Output of a DFT surrogate for possibly hypothetical materials

Formula, Space group, Case, Theory, Remark, Trap level E_t − E_v (+/0) [eV]
Sr7GeN6, "Pbcn, orthorhombic", oxygen-for-nitrogen substitution, ML-hybrid DFT (HSE06), further charges may be stable, 2.20
Zn2SrSeS2, "I4mm, tetragonal", hydrogen interstitial, ML-r2SCAN+rVV10 with HSE06 band edges, further charges may be stable, 1.69
Mo2Sr5C7, "P-1, triclinic", carbon-site vacancy, ML-DD-RSH-CAM, further charges may be stable, 0.78
C13H15N3O3, "Cc, monoclinic", calcium-for-carbon substitution, ML-hybrid DFT (HSE06), further charges may be stable, 1.03
ZnSiO3, "C2/c, monoclinic", aluminum-for-silicon substitution, ML-hybrid DFT (HSE06), further charges may be stable, 0.28
Ga2CdGeN4, "Pmn21, orthorhombic", copper-for-cadmium substitution, ML-DD-RSH-CAM, further charges may be stable, 0.44
GeS2, P21/c, Ga on Ge's site, ML-hybrid DFT (HSE06), further charges may be stable, 0.52
Ga5Sm3O12, "Ia-3d, cubic", oxygen-site vacancy, ML-hybrid DFT (HSE06), further charges may be stable; 4f levels left out, 3.00
Sb2SiSe5, "P-1, triclinic", interstitial antimony, ML-hybrid DFT (HSE06), further charges may be stable, 1.19
CuSbS3, "R-3, rhombohedral", magnesium-for-copper substitution, ML-r2SCAN+rVV10 with HSE06 band edges, further charges may be stable, 0.81
Mg3BeTe4, I-42m, Te on Mg's site, ML-hybrid DFT (HSE06), further charges may be stable, 0.77
ZrS3, "P21/m, monoclinic", tellurium-for-sulfur substitution, ML-r2SCAN+rVV10 with HSE06 band edges, further charges may be stable, 0.69
NbBe3N3, "P-6m2, hexagonal", nitrogen-site vacancy, ML-DD-RSH-CAM, further charges may be stable, 1.19
Al3SiCN3, Cmc21, P on Si's site, ML-r2SCAN with HSE06 band edges, further charges may be stable, 4.17
BaGeSe3, "C2/m, monoclinic", interstitial germanium, ML-hybrid DFT (HSE06), further charges may be stable, 1.21
NbGaCaO5, "C2/c, monoclinic", fluorine-for-oxygen substitution, ML-hybrid DFT (HSE06), further charges may be stable, 4.17
ZnS, "F-43m, cubic", hydrogen interstitial, ML-r2SCAN with HSE06 band edges, further charges may be stable, 2.28
MgAgPO4, "I-4, tetragonal", niobium-for-magnesium substitution, ML-hybrid DFT (HSE06), further charges may be stable, 3.20
ordered LiTa0.5Nb0.5O3, "R3, rhombohedral", hydrogen interstitial, ML-hybrid DFT (HSE06), further charges may be stable, 4.36
TaK7S6, "R3, rhombohedral", interstitial potassium, ML-hybrid DFT (HSE06), further charges may be stable, 2.92
GaS2H, "Pna21, orthorhombic", gallium-site vacancy, ML-r2SCAN+rVV10 with HSE06 band edges, further charges may be stable, 1.09
InSc4La3Ge8O28, "P2/c, monoclinic", manganese-for-scandium substitution, ML-hybrid DFT (HSE06), further charges may be stable, 1.58
Cu2ZnSiSeS3, P1, Al on Se's site, ML-r2SCAN+rVV10 with HSE06 band edges, further charges may be stable, 1.03
AgTaO3, R-3c, Al on Ag's site, ML-r2SCAN with HSE06 band edges, further charges may be stable, 3.34